Surrogate-model predictions

Crystal; Functional; Remark; Work of separation [J/m²]
monoclinic Zn3Mo2O9(001) grown on cubic Ge(111); ML-r2SCAN+rVV10; -; 1.2
I41md TaAs(103) on Fd-3m ZrMo2(110); ML-r2SCAN+rVV10; -; 3.5
TiO2(101) (I41/amd) grown on orthorhombic TlF(001); ML-r2SCAN+rVV10; -; 0.6
orthorhombic Cu3Sn(100) grown on TiO2(101) (I41/amd); ML-r2SCAN+rVV10; this method failed a lab check: work of separation; 0.5
I-4 Ni3P(110) on P4mm BaTiO3(100); ML-r2SCAN+rVV10; this method failed a lab check: work of separation; 1.3
cubic SmRh(110) grown on cubic NaCl(110); ML-r2SCAN+rVV10; this method failed a lab check: work of separation; 0.7
cubic Co2MnGa(110) grown on cubic Si(110); ML-r2SCAN+rVV10; this method failed a lab check: work of separation; 3.6
rhombohedral Y2C(0001) grown on cubic NaF(100); ML-r2SCAN+rVV10; this method failed a lab check: work of separation; 0.4
rhombohedral Ti8C5(0001) grown on hexagonal TiB2(0001); ML-r2SCAN+rVV10; -; 8.5
Fm-3m Co2MnSi(111) on I4/mmm In(001); ML-r2SCAN+rVV10; -; 2.7
P-3m1 Ni2In3(10-10) on Pmmn TaNi3(001); ML-r2SCAN+rVV10; -; 3.8
Ti(0001)–LiTaO3(10−10) (lithium niobate type) interface; ML-r2SCAN+rVV10; this method failed a lab check: a work of adhesion's change between two substrates; 2.8
Al(111) on NiSi(111) (MnP structure); ML-r2SCAN+rVV10; this method has passed no lab check, and failed one on pairs that react; 2.7
Pmmn Cu3Sn(100) on Cmcm CaSO4(100); ML-r2SCAN+rVV10; this method failed a lab check: work of separation; 0.3
tetragonal Pd4S(100) grown on SiC(111)B (F-43m); ML-r2SCAN+rVV10; this method failed a lab check: work of separation; 3.7
tetragonal Nb4N5(001) grown on cubic Ca3PN(100); ML-r2SCAN+rVV10; this method failed a lab check: work of separation; 2
cubic V3Si(110) grown on cubic ZrMo2(111); ML-r2SCAN+rVV10; -; 5.4
Ba(110)–RuO2(101) (rutile type) interface; ML-r2SCAN+rVV10; this method has passed no lab check, and failed one on pairs that react; 2.7
cubic ErMg(110) grown on orthorhombic RuAs2(001); ML-r2SCAN+rVV10; this method failed a lab check: work of separation; 3.4
cubic KMgH3(110) grown on rhombohedral NaTlO2(10-14); ML-r2SCAN+rVV10; -; 0.8
Os(0001)–Li2SiO3(100) (lithium metasilicate type) interface; ML-r2SCAN+rVV10; this method failed a lab check: a work of adhesion's change between two substrates; 0.6
tetragonal TiAl3(101) grown on cubic LiCl(100); ML-r2SCAN+rVV10; this method failed a lab check: work of separation; 0.4
Ru(0001)–Ti-terminated Ti3SiC2(0001) (312 MAX type) interface; ML-r2SCAN+rVV10; this method has passed no lab check, and failed one on pairs that react; 5.6
cubic V3Ge(100) grown on monoclinic ZnSiO3(110); ML-r2SCAN+rVV10; this method failed a lab check: work of separation; 2.1